Neural-network predictions for possibly hypothetical materials (not first-principles results).

compound	space group	functional	enthalpy of formation [eV atom⁻¹]
Au4GaPd	C2/m, No. 12	ML-r2SCAN	-0.15
Cl4Cs2Pb	Pbam, No. 55	ML-r2SCAN	-1.94
MgZrO3	Pc	ML-r2SCAN	-3.40
GeMo2O6Sr	Iba2, No. 45	ML-r2SCAN	-2.18